A fitted model's guesses for possibly hypothetical materials (not first-principles results):

[ML-r2SCAN] Hf5Nb3Al2Ge3 (space group P-3m1): bulk modulus = 147 GPa
[ML-r2SCAN] Sc3InN (space group Pm-3m): phonon-limited resistivity at 300 K = 21.0 μΩ cm
[ML-r2SCAN] La2Au4Al3Sn (space group P-4m2): energy of formation = -0.78 eV/atom
[ML-r2SCAN] Tl3Ru on amorphous ZrO2 (remark: a learned potential made the glass; this method failed a lab check): effective work function = 3.94 eV